Estimated by a model fitted to DFT

- tetragonal WSi2(110)/CsCl-type TmTl(111) stack: ML-estimated r2SCAN+rVV10 work of separation (WoS) 2.64 J/m²
- Pm-3m Ti3AlC(111) on Im-3m Na(110): ML-estimated r2SCAN+rVV10 work of separation (WoS) 1.58 J/m²
- Ce(111)–WB(110) (α-MoB type) interface: ML-estimated r2SCAN+rVV10 (remark: this method has passed no lab check, and failed one on pairs that react) interfacial cleavage energy 3.44 J/m²
- orthorhombic MgGeN2(100)/tetragonal AgAuF4(112) stack: ML-estimated r2SCAN+rVV10 work of separation (WoS) 1.6 J/m²
- Fm-3m Rh(110) on P41212 Ti5Si4(101): ML-estimated r2SCAN+rVV10 work of separation (WoS) 5.55 J/m²
- cubic AlAs(110)/cubic LiBr(100) stack: ML-estimated r2SCAN+rVV10 work of separation (WoS) 0.39 J/m²
- Pnnm CuSe2(001) on I4/mmm TaNi2(001): ML-estimated r2SCAN+rVV10 work of separation (WoS) 3.18 J/m²
- Mo(110)–MoO3(100) (molybdite type) interface: ML-estimated r2SCAN+rVV10 (remark: this method failed a lab check: a work of adhesion's change between two substrates) interfacial cleavage energy 2.45 J/m²